Surrogate-model predictions

Crystal & Method & Remark & Work of separation [J/m^2] \\
\hline
P-3m1 Ta2C(0001) on P6/mmm TaB2(0001) & estimated r2SCAN+rVV10 & - & 6.66 \\
AlB2(10-12) on top of RuAl(111) & estimated r2SCAN+rVV10 & - & 5.28 \\
Yb(100) on top of ZrGe2(010) & estimated r2SCAN+rVV10 & - & 2.71 \\
TbAs(100) on top of V3S(110) & estimated r2SCAN+rVV10 & - & 1.94 \\
trigonal SiO2(01-11) on top of Ag2BaSnSe4(001) & estimated r2SCAN+rVV10 & - & 0.61 \\
InP(111)B on top of Ca2PI(0001) & estimated r2SCAN+rVV10 & - & 0.26 \\
Fe(110) on top of ferroelectric orthorhombic HfO2(110) & estimated r2SCAN+rVV10 & this method failed a lab check: work of separation & 2.03 \\
Ia-3 Tm2O3(110) on P63/mmc WSe2(0001) & estimated r2SCAN+rVV10 & - & 0.43 \\
C40-type VSi2(0001) with a Cu(111) overlayer & estimated r2SCAN+rVV10 & this method has passed no lab check, and failed one on pairs that react & 3.22 \\
Nb3Au(100) on top of Ti2GaN(0001) & estimated r2SCAN+rVV10 & - & 4.68 \\
Sr(001) on BaF2(110) (fluorite structure) & estimated r2SCAN+rVV10 & this method failed a lab check: a work of adhesion's change between two substrates & 0.65 \\
Pd2B(010) on top of MgF2(100) & estimated r2SCAN+rVV10 & this method failed a lab check: work of separation & 0.7 \\